Estimated by a model fitted to DFT

## ThRh3(111) [Pm-3m] on top of RbHoO2(0001) [R-3m]
surrogate r²SCAN+rVV10 results
remark: this method failed a lab check: work of separation
separation work: 0.44 J m⁻²

## Fm-3m Th(100) on P63/mmc Co(0001)
surrogate r²SCAN+rVV10 results
separation work: 3.72 J m⁻²

## Fm-3m Rh2P(110) on Fm-3m NiSi2(110)
surrogate r²SCAN+rVV10 results
separation work: 3.27 J m⁻²

## Cu2SiSe3(010) [Cc] on top of Mg3Nb6O11(11-20) [P-3m1]
surrogate r²SCAN+rVV10 results
separation work: 1.17 J m⁻²

## Sr(10-10) [P63/mmc] on top of Al2O3(0001) [R-3c]
surrogate r²SCAN+rVV10 results
remark: this method failed a lab check: work of separation
separation work: 1.86 J m⁻²

## MnGa(001) [P4/mmm] on top of Co(0001) [P63/mmc]
surrogate r²SCAN+rVV10 results
separation work: 4.56 J m⁻²

## Ta2Se(001) [P4/nmm] on top of Na3OCl(100) [Pm-3m]
surrogate r²SCAN+rVV10 results
remark: this method failed a lab check: work of separation
separation work: 0.45 J m⁻²

## MgH2(100) [P42/mnm] on top of CsAgO(110) [I4/m]
surrogate r²SCAN+rVV10 results
separation work: 0.28 J m⁻²

## Nb3B4(001) [Immm] on top of MoP(10-11) [P-6m2]
surrogate r²SCAN+rVV10 results
separation work: 4.65 J m⁻²

## Fd-3m Si(111) on P42/mnm Bi2MgO6(110)
surrogate r²SCAN+rVV10 results
separation work: 5.5 J m⁻²

## Ag2BaSnS4(001) [I222] on top of CaWO4(112) [I41/a]
surrogate r²SCAN+rVV10 results
separation work: 0.85 J m⁻²

## LaPb3(100) [Pm-3m] on top of CrI3(0001) [R-3]
surrogate r²SCAN+rVV10 results
remark: this method failed a lab check: work of separation
separation work: 0.72 J m⁻²

## Ba3GeO(010) [Pnma] on top of BN(100) [F-43m]
surrogate r²SCAN+rVV10 results
separation work: 1.89 J m⁻²

## P6/mmm MgB2(10-11) on Cmcm SrSn(111)
surrogate r²SCAN+rVV10 results
separation work: 1.23 J m⁻²

## VTc(110) [Pm-3m] on top of AgScO2(01-12) [R-3m]
surrogate r²SCAN+rVV10 results
remark: this method failed a lab check: work of separation
separation work: 2.41 J m⁻²

## ScNiSb(110) [F-43m] on top of CaSe(100) [Fm-3m]
surrogate r²SCAN+rVV10 results
separation work: 0.69 J m⁻²